Ba3SiO5 (space group R3m, no. 160) by ML-r²SCAN → direction-averaged coefficient of linear thermal expansion (CLTE) at 300 K 11.9 10⁻⁶/K
Ga4Sb3As (space group P21212) by ML-r²SCAN+rVV10 → direction-averaged coefficient of linear thermal expansion (CLTE) at 300 K 6.7 10⁻⁶/K
Sc3InN2 (space group P63/mmc) by ML-r²SCAN, quasi-harmonic to first order → r2SCAN-calculated average linear thermal expansivity at T = 300 K 8.9 10⁻⁶/K
SrAg2Si2 (space group I4/mmm, no. 139) by ML-r²SCAN → direction-averaged coefficient of linear thermal expansion (CLTE) at 300 K 16.3 10⁻⁶/K
Ba2GeO4 (space group I4_1/acd, no. 142) by ML-r²SCAN → direction-averaged coefficient of linear thermal expansion (CLTE) at 300 K 12.0 10⁻⁶/K
Pr2BBr (space group P63/mmc) by ML-r²SCAN, quasi-harmonic to first order → r2SCAN-calculated average linear thermal expansivity at T = 300 K 13.1 10⁻⁶/K
Sr2Si7GeS14O3 (space group Pm) by ML-r²SCAN → direction-averaged coefficient of linear thermal expansion (CLTE) at 300 K 12.7 10⁻⁶/K
Gd2YGaAu6Se3O12 (space group R3m) by ML-r²SCAN → direction-averaged coefficient of linear thermal expansion (CLTE) at 300 K 5.5 10⁻⁶/K
Y3InAs2Te2 (space group R3m) by ML-r²SCAN, quasi-harmonic to first order → r2SCAN-calculated average linear thermal expansivity at T = 300 K 13.5 10⁻⁶/K
mullite-type Bi2Ga4O9 by ML-r²SCAN, quasi-harmonic to first order → r2SCAN-calculated average linear thermal expansivity at T = 300 K 5.1 10⁻⁶/K
Li2ZnGeO4 (space group Pc, no. 7) by ML-r²SCAN, quasi-harmonic to first order → r2SCAN-calculated average linear thermal expansivity at T = 300 K 9.6 10⁻⁶/K
ScNbO4 (space group P2_1/c, no. 14) by ML-r²SCAN, quasi-harmonic to first order → r2SCAN-calculated average linear thermal expansivity at T = 300 K 6.0 10⁻⁶/K